ML-r²SCAN predicts that Na3ScRuRhO6 [Pmn21] has a hole effective mass m$_h$* of 5.2 m_0.
ML-r²SCAN predicts that the Hf$_5$Ge$_3$–N-terminated diamond (001) interface has an interface energy of 1.93 J m⁻².